1. aluminum titanium oxide glass (Al0.74Ti0.26O1.63): ML-r2SCAN (remark: a learned potential made the glass) εs 12.6
2. ErSF (space group P4/nmm, no. 129), temp. 300 K: ML-r2SCAN κL (isotopically pure) 5.1 W/(m K)
3. KSbAs2 (space group C2/c, no. 15): ML-r2SCAN high-frequency dielectric constant 8.01
4. Ga3Be on top of Al2O3: ML-r2SCAN (remark: a learned potential made the glass) work of separation with slabs frozen at the interface geometry 1.17 J m⁻²
5. ZnP2 (zinc diphosphide) (space group C2/c, no. 15), Ga-on-P substitution: an ML model of the study of a defect (r2SCAN, against HSE06's band edges) (remark: further charges may be stable) defect formation energy for a midgap Fermi level, minimized over the allowed atomic chemical potentials 1.65 eV
6. amorphous Hf53Y19Si16Ta12 oxide: ML-r2SCAN+rVV10 (remark: a learned potential made the glass) density 7.42 g cm⁻³
7. Na2CaH4 (space group I4/mmm, no. 139), temp. 300 K: ML-r2SCAN κL (isotopically pure) 6.0 W/(m K)
8. Fd-3m Bi2Ir2O7(100) on P63/mmc Ru(10-10): ML-r2SCAN+rVV10 (remark: this method failed a lab check) ideal work of separation (W_sep) 2.83 J m⁻²
9. SrPbO3 (space group Pnma), (100) surface, from the bulk band edges: ML-r2SCAN valence band maximum below the vacuum level 6.58 eV
10. Y3Al3Cr2O12 (space group Ia-3d, no. 230): ML-r2SCAN+U predicted electronic band gap 3.70 eV
11. PbSe (lead selenide) (space group Fm-3m, no. 225), H in an interstitial position: ML-HSE06 (remark: further charges may be stable) (+1/0) level relative to the valence band maximum 0.67 eV
12. NaDyS2 (space group R-3m): ML-r2SCAN+rVV10 (remark: 4f levels left out) predicted electronic band gap 2.62 eV
13. NaP4N7 (space group C2/c, no. 15): ML-r2SCAN ε_elec from r2SCAN 3.83
14. Ti15As6P9OsRu14 (space group R-3, no. 148), (01-12)-oriented surface: ML-r2SCAN electron work function 4.26 eV
15. LaInO3 (110) on HfSiO4 (100): ML-r2SCAN+rVV10 with HSE06 band edges ΔEv (LaInO3 relative to HfSiO4) 0.98 eV
16. C20H15TePS2 (space group P-1, no. 2): ML-r2SCAN+rVV10 E_f 0.04 eV per atom
17. SnAs2O4 (space group P21/c, no. 14): ML-r2SCAN (remark: without LO-TO splitting) maximum zone-center phonon frequency (no LO-TO splitting) 796 cm^-1
18. Bi7Se8 (space group C2/m, no. 12): ML-PBEsol predicted electronic band gap 0.00 eV
19. Tl (0001) on a LiYF4 (101) (scheelite structure) substrate: ML-r2SCAN+rVV10 with HSE06 band edges barrier height ΦBn 3.47 eV
20. Sr2OTe (space group P4/nmm), Te vacancy: ML-HSE06 (remark: further charges may be stable) (+1/0) level relative to the valence band maximum 2.42 eV
21. Ag2PbHgSe3S (space group Cm): ML-HSE06 predicted electronic band gap 0.04 eV
22. Li2Cr2O7 (lithium dichromate) (space group C2/c, no. 15), O diffusion via vacancies, ion charge: 2, path: the easiest: ML-HSE06 on a learned potential's paths migration energy ΔEm 0.58 eV
23. Cd6Fe12Sn6Te7Se17 (space group Pm, no. 6): ML-r2SCAN shear modulus 15.1 GPa
24. Mg2C (space group Fm-3m), neutral Mg vacancy, Mg-rich: ML-r2SCAN energy of formation 2.19 eV